Calculated results with some random noise added

Q: What does approximate r2SCAN give for vacancy-mediated Y_Zr (V_Zr partner) with charge -5 in ZrO2 (P42/nmc) (tetragonal) (remark: r2SCAN's barrier changed by -0.88 eV from the smaller supercell to the larger, so it may not be converged in the cell's size; The guest and the vacancy have formal charges of one sign, so they may repel, and be kept together only by the definition; With this defect the whole of the smaller supercell can distort from the tetragonal structure, and fall in r2SCAN by 0.9 eV; The lowest form's or the saddle's largest moves, in the smaller cell and then in HSE06, add up to over 0.8 Å, so HSE06's value is less sure)?
A: The long-range migration barrier (within the (0 0 1) plane) is 3.22 eV.

Task: estimate the approximate HSE06 result for a nearest-neighbor pair of a vacancy on the oxygen site and sulfur in place of one oxygen atom in m-HfO2 (remark: a level of S_O–v_O may be missing).
Answer: defect-pair binding energy for S_O(+2) + v_O(+2) → S_O–v_O(+4) 0.61 eV

Q: What does approximate HSE06 give for a vacancy on the Ga sublattice with one Be atom in place of a host Ga atom as its nearest neighbour in wurtzite GaN (P63mc) (remark: Be_Ga–v_Ga(+2) can rearrange into a lower defect; the host may rearrange around Be_Ga–v_Ga(+2); Be_Ga–v_Ga can rearrange into a lower defect)?
A: The complex binding energy for total charge +2 is 1.84 eV.

Q: What does approximate HSE06 give for C occupying one O site directly beside Mg substituting for Al in α-Al2O3 (remark: the host may rearrange around C_O–Mg_Al(+3))?
A: The +3/+2 level, VBM-referenced is 2.1 eV.